Surrogate-model predictions

Crystal; Symmetry; System; Theory; Remark; Result
2H-moly disulfide; P63/mmc; complex formed by a F interstitial and a Fe interstitial; ML-estimated HSE06; -; pair binding energy for (F_i-Fe_i)^0 from F_i^1- + Fe_i^1+ (isolated defects minus complex) 0.57 eV
aluminium nitride; -; complex formed by Al-site In and N-site O; ML-HSE06; -; pair binding energy for (In_Al-O_N)^1+ from In_Al^0 + O_N^1+ (isolated defects minus complex) 0.15 eV
ordered Hf0.5Zr0.5O2; Pc; complex formed by Hf-site Al and the Hf vacancy, an ordered alloy; estimated HSE06; shallow levels aren't counted; charge-state transition level (5−/3−) referenced to the VBM 2.2 eV
rutile titanium(IV) oxide; -; complex formed by Ti-site Nb and a K interstitial; ML-predicted HSE06; -; pair binding energy for (Nb_Ti-K_i)^2+ from Nb_Ti^1+ + K_i^1+ (isolated defects minus complex) -0.04 eV
cubic BAs; F-43m; Sn on B's site next to interstitial Li; surrogate HSE06; -; pair binding energy for n-type limit, E_F = E_c (isolated defects minus complex) 0.16 eV
diamond-cubic Ge; Fd-3m; Bi on Ge's site next to interstitial N; estimated HSE06; shallow levels aren't counted; charge-state transition level (0/1+) referenced to the VBM 0.15 eV
monoclinic zirconium(IV) oxide; P21/c; complex formed by Zr-site Al and Zr-site In; ML-predicted HSE06; -; pair binding energy for E_F = E_v + E_g/2 (isolated defects minus complex) 0.02 eV
α-aluminum(III) oxide; R-3c; complex formed by Al-site Ba and Al-site Na; estimated HSE06; -; pair binding energy for neutral defects (isolated defects minus complex) 1.91 eV
zinc-blende InP; F-43m; Sn on In's site next to interstitial Na; surrogate HSE06; -; pair binding energy for (Sn_In-Na_i)^2+ from Sn_In^1+ + Na_i^1+ (isolated defects minus complex) -0.34 eV
4H-carborundum; -; complex formed by Si-site Ge and a Co interstitial; estimated HSE06; shallow levels aren't counted; charge-state transition level (1−/0) under the CBM 0.1 eV
hafnium(IV) oxide; Pca21; complex formed by a Na interstitial and a native O interstitial; ML-estimated HSE06; -; pair binding energy for neutral defects (isolated defects minus complex) 3.27 eV
CuAu-I ordered In0.5Ga0.5As; -; complex formed by Ga-site Na and a Mn interstitial, an ordered alloy; ML-estimated HSE06; -; pair binding energy for p-type limit, E_F = E_v (isolated defects minus complex) 1.33 eV
wurtzite GaN; P63mc; Ti on Ga's site next to interstitial C; ML-estimated HSE06; -; pair binding energy for neutral defects (isolated defects minus complex) 1.34 eV
2H-tungsten(IV) sulfide; -; complex formed by W-site Hf and S-site N; ML-estimated HSE06; -; pair binding energy for (Hf_W-N_S)^2- from Hf_W^1- + N_S^1- (isolated defects minus complex) -0.1 eV
bixbyite diindium trioxide; -; vacancy-assisted diffusion of substitutional Te on O sites, q=0; ML-r2SCAN; -; migration barrier 3.32 eV
Al; Fm-3m; Br migration by the vacancy mechanism, fcc, on Al's site, paired with a vacancy of Al; estimated r2SCAN; -; migration barrier 0.97 eV
magnesium monoxide; -; complex formed by O-site Cl and Mg-site Na; ML-predicted HSE06; -; pair binding energy for (Cl_O-Na_Mg)^0 from Cl_O^1+ + Na_Mg^1- (isolated defects minus complex) 0.65 eV
cubic scandium sesquioxide; -; complex formed by O-site Se and the Sc vacancy; ML-HSE06; -; pair binding energy for (Se_O-V_Sc)^0 from Se_O^0 + V_Sc^0 (isolated defects minus complex) 4.34 eV
CaF2; Fm-3m; Br migration by the interstitial mechanism, fluorite-type, charge -1; ML-HSE06; -; migration barrier 0.86 eV
beta-Ga2O3; C2/m; interstitial F next to interstitial Li; ML-predicted HSE06; shallow levels aren't counted; charge-state transition level (0/1+) referenced to the VBM 0.85 eV
elemental silicon; -; complex formed by S at a substitutional site and a Na interstitial; ML-predicted HSE06; shallow levels aren't counted; charge-state transition level (1+/2+) under the CBM 1.05 eV
beta-trisilicon tetranitride; P63/m; complex formed by Si-site Be and the Si vacancy; estimated HSE06; shallow levels aren't counted; charge-state transition level (6−/5−) referenced to the VBM 4.27 eV
hexagonal lanthanum sesquioxide; P-3m1; complex formed by La-site Mn and La-site Zr; ML-estimated HSE06; shallow levels aren't counted; charge-state transition level (1+/2+) referenced to the VBM 1.52 eV
2H-WSe2; P63/mmc; Ta on W's site next to Ta on W's site; estimated HSE06; shallow levels aren't counted; charge-state transition level (2−/1−) referenced to the VBM 0.4 eV
zinc monoselenide; -; Au interstitial migration, q=+1; ML-r2SCAN; -; migration barrier 0.45 eV
low quartz (silicon(IV) oxide); -; complex formed by a Na interstitial and a Na interstitial; ML-HSE06; -; pair binding energy for (Na_i-Na_i)^2+ from Na_i^1+ + Na_i^1+ (isolated defects minus complex) -1.08 eV
gallium monoarsenide; -; complex formed by Ga-site B and As-site F; estimated HSE06; shallow levels aren't counted; charge-state transition level (0/2+) under the CBM 0.66 eV
zircon-type ZrSiO4; -; complex formed by Zr-site In and the O vacancy; ML-predicted HSE06; -; pair binding energy for (In_Zr-V_O)^3- from In_Zr^1- + V_O^2- (isolated defects minus complex) 0.39 eV
BN; F-43m; Na on B's site next to Se on N's site; surrogate HSE06; shallow levels aren't counted; charge-state transition level (0/1+) referenced to the VBM 1.31 eV
gallium monophosphide; -; complex formed by P-site Cl and P-site I; ML-HSE06; shallow levels aren't counted; charge-state transition level (2+/3+) referenced to the VBM 0.74 eV
zinc-blende ZnS; -; complex formed by antisite S on the Zn sublattice and a Co interstitial; ML-estimated HSE06; -; pair binding energy for (S_Zn-Co_i)^1- from S_Zn^2- + Co_i^1+ (isolated defects minus complex) 2.03 eV
indium gallium zinc oxide; P2/m; complex formed by Zn-site Li and O-site Si, an ordered alloy; ML-HSE06; -; pair binding energy for neutral defects (isolated defects minus complex) 2.24 eV